Surrogate-model predictions

Compound & Symmetry & System & Functional & Remark & Result \\
\hline
CuAu-type In$_{0.5}$Ga$_{0.5}$As & - & silver incorporated on the gallium sublattice neighboring silicon incorporated on the indium sublattice, atomically ordered alloy & surrogate HSE06 & shallow levels aren't counted & charge-state transition level (0/-1) referenced to the VBM 0.22 eV \\
alpha-quartz SiO$_{2}$ & - & iron incorporated on the silicon sublattice neighboring a native silicon interstitial & ML-estimated HSE06 & shallow levels aren't counted & charge-state transition level (-1/-2) referenced to the VBM 7.24 eV \\
sinoite (Si$_{2}$N$_{2}$O) & - & carbon incorporated on the nitrogen sublattice neighboring copper incorporated on the silicon sublattice & ML-estimated HSE06 & shallow levels aren't counted & charge-state transition level (0/-1) referenced to the VBM 1.58 eV \\
monoclinic ZrO$_{2}$ & P2$_{1}$/c & $\mathrm{W_{i}}$ diffusion, charge state +4 & ML-r2SCAN & - & migration barrier 2.38 eV \\
InGaZnO4 & P2/m & Be on In's site next to a vacancy of Ga, an ordered alloy & surrogate HSE06 & - & E$_{b}$ for neutral defects (energy cost of separating the pair) 0.78 eV \\
Si & - & $\mathrm{Al_{i}}$ diffusion, charge state +3 & surrogate r2SCAN & - & migration barrier 1.14 eV \\
rutile SnO2 & P42/mnm & C on O's site next to Sb on Sn's site & ML-HSE06 & - & E$_{b}$ for Fermi energy at mid-gap (energy cost of separating the pair) -0.49 eV \\
HfSiO4 & I41/amd & Cu on Hf's site next to a vacancy of Hf & surrogate HSE06 & shallow levels aren't counted & charge-state transition level (-1/-3) referenced to the VBM 2.09 eV \\
cubic Y$_{2}$O$_{3}$ & Ia-3 & phosphorus incorporated on the yttrium sublattice neighboring a native oxygen interstitial & ML-predicted HSE06 & shallow levels aren't counted & charge-state transition level (+2/0) referenced to the VBM 1.43 eV \\
rhombohedral perovskite AlLaO$_{3}$ & - & lutetium incorporated on the lanthanum sublattice neighboring scandium incorporated on the lanthanum sublattice & ML-HSE06 & shallow levels aren't counted & charge-state transition level (+1/0) under the CBM 5.07 eV \\
2H-MoS$_{2}$ & P6$_{3}$/mmc & niobium incorporated on the molybdenum sublattice neighboring iron at an interstitial site & ML-estimated HSE06 & - & E$_{b}$ for ($\mathrm{Nb_{Mo}}$-$\mathrm{Fe_{i}}$)$^{•}$ formed from $\mathrm{Nb_{Mo}}$′ + $\mathrm{Fe_{i}}^{••}$ (energy cost of separating the pair) 0.98 eV \\
GaN & - & $\mathrm{As_{i}}$ diffusion, charge state +1 & estimated r2SCAN & - & migration barrier 0.97 eV \\
alpha-Al$_{2}$O$_{3}$ & R-3c & beryllium incorporated on the aluminum sublattice neighboring chlorine incorporated on the oxygen sublattice & ML-predicted HSE06 & - & E$_{b}$ for ($\mathrm{Be_{Al}}$-$\mathrm{Cl_{O}}$)$^{•••}$ formed from $\mathrm{Be_{Al}}^{••}$ + $\mathrm{Cl_{O}}^{•}$ (energy cost of separating the pair) 0.83 eV \\
monoclinic HfO$_{2}$ & P2$_{1}$/c & $\mathrm{Au_{i}}$ diffusion, charge state +2 & ML-estimated r2SCAN & - & migration barrier 3.22 eV \\
4H-SiC & P6$_{3}$mc & aluminum incorporated on the carbon sublattice neighboring bismuth incorporated on the silicon sublattice & estimated HSE06 & shallow levels aren't counted & charge-state transition level (+1/0) referenced to the VBM 0.98 eV \\
ceria (CeO$_{2}$) & - & sodium incorporated on the cerium sublattice neighboring nickel at an interstitial site & estimated HSE06 & shallow levels aren't counted & charge-state transition level (-1/-2) referenced to the VBM 2.61 eV \\